{"compound": "PtO2(110) on top of MnTiO3(01-12)", "method": "ML-r2SCAN+rVV10", "remark": "this method failed a lab check", "interface separation energy [J/m²]": 2.28}
{"compound": "bismuth magnesium oxide (BiMg3O5)", "space_group": "P6_3/mmc, hexagonal", "method": "ML-r²SCAN", "electrical resistivity at 300 K [μΩ·cm]": 58}
{"compound": "intermetallic La8RhAg2", "space_group": "C2/m, monoclinic", "method": "ML-r²SCAN", "unscreened plasma frequency [eV]": 2.25}
{"compound": "Li2TeS3", "space_group": "P2_1/c, monoclinic", "method": "ML-r²SCAN", "ε(0)": 16.8}